Machine-learning estimates, not calculations

α-quartz GeO2 (P3121), Mn on Ge's site next to a vacancy of Ge by ML-predicted HSE06 (remark: shallow levels aren't counted) -> (1-/2-) double acceptor level above the valence band 4.19 eV
wurtzite GaN, yttrium-calcium pair (YGa–CaGa) by ML-HSE06 -> pair binding energy for neutral defects (energy released on pairing) -0.01 eV
α-Al2O3 (R-3c, No. 167), lithium-chlorine pair (LiAl–ClO) by surrogate HSE06 -> pair binding energy for Cl_{O}^1+ + Li_{Al}^1- ⇌ (Cl_{O}–Li_{Al})^0 (energy released on pairing) 1.65 eV
cubic diamond (C), chlorine-boron pair (Cl_{i}–B_{C}) by ML-estimated HSE06 -> pair binding energy for B_{C}^1- + Cl_{i}^1+ ⇌ (B_{C}–Cl_{i})^0 (energy released on pairing) 2.01 eV
ZrHfO4 (Pc, No. 7), sodium-lutetium pair (NaHf–LuHf), alloy in an ordered configuration by surrogate HSE06 (remark: shallow levels aren't counted) -> (1+/0) donor level above the valence band 0.6 eV
zincblende GaAs, silicon-cadmium pair (SiAs–CdGa) by ML-predicted HSE06 (remark: shallow levels aren't counted) -> acceptor ionization energy (0/1-) 0.17 eV
BAs (F-43m), Sb migration by the interstitial mechanism, zinc-blende, charge -1 by ML-r2SCAN -> migration barrier 1.56 eV
diamond cubic Si, fluorine-chromium pair (F_{i}–Cr_{i}) by surrogate HSE06 -> pair binding energy for neutral defects (energy released on pairing) 1.73 eV
4H-SiC, fluorine-indium pair (F_{i}–In_{Si}) by estimated HSE06 -> pair binding energy for Fermi energy at the valence band edge (energy released on pairing) 0.44 eV
TiO2 (I41/amd, No. 141), diffusion of interstitial iron, anatase, q = +4 by ML-estimated r2SCAN -> migration barrier 1.04 eV
β-Ga2O3, cobalt-iodine pair (Co_{i}–I_{O}) by ML-estimated HSE06 -> pair binding energy for Fermi energy at the conduction band edge (energy released on pairing) -0.45 eV
monoclinic HfO2 (P21/c, No. 14), nitrogen-rhenium pair (N_{i}–Re_{Hf}) by ML-estimated HSE06 -> pair binding energy for Re_{Hf}^0 + N_{i}^3- ⇌ (Re_{Hf}–N_{i})^3- (energy released on pairing) 0.58 eV
zincblende SiGe, sodium-copper pair (Na_{i}–Cu_{i}), alloy in an ordered configuration by ML-estimated HSE06 -> pair binding energy for Fermi energy at mid-gap (energy released on pairing) -0.1 eV
bromellite (BeO), cobalt-calcium pair (Co_{i}–Ca_{Be}) by ML-predicted HSE06 (remark: shallow levels aren't counted) -> acceptor ionization energy (0/1-) 7.5 eV
B4 ZnO, sodium-sodium pair (NaZn–NaZn) by ML-estimated HSE06 -> pair binding energy for neutral defects (energy released on pairing) -0.07 eV
Y2O3 (Ia-3, No. 206), diffusion of interstitial sulfur, bixbyite, q = -2 by ML-predicted r2SCAN -> migration barrier 1.73 eV
TaC (Fm-3m), Re migration by the vacancy mechanism, rock-salt, on Ta's site, paired with a vacancy of Ta by ML-predicted r2SCAN -> migration barrier 4.94 eV
diamond-cubic Ge, chlorine-indium pair (Cl_{i}–In_{Ge}) by estimated HSE06 -> pair binding energy for Fermi energy at the conduction band edge (energy released on pairing) 0.47 eV
hexagonal La2O3 (P-3m1, No. 164), iron-zirconium pair (Fe_{i}–Zr_{La}) by ML-predicted HSE06 (remark: shallow levels aren't counted) -> (3+/2+) triple donor level above the valence band 2.49 eV
zincblende GaP (F-43m, No. 216), copper-selenium pair (Cu_{i}–Se_{P}) by ML-estimated HSE06 -> pair binding energy for Se_{P}^1+ + Cu_{i}^1- ⇌ (Se_{P}–Cu_{i})^0 (energy released on pairing) 0.67 eV
ZrO2 (P21/c, No. 14), diffusion of interstitial germanium, monoclinic, q = -2 by ML-predicted HSE06 -> migration barrier 1.87 eV
GaInAs2 (P-4m2, No. 115), v_{As}-mediated I_{As} diffusion, ordered zinc-blende, q = +1 by ML-predicted r2SCAN -> migration barrier 2.6 eV
Si2N2O (Cmc21), Fe migration by the interstitial mechanism, orthorhombic, charge +3 by estimated r2SCAN -> migration barrier 0.75 eV
CaF2 (Fm-3m, No. 225), diffusion of interstitial arsenic, fluorite-type, q = +3 by estimated r2SCAN -> migration barrier 1.92 eV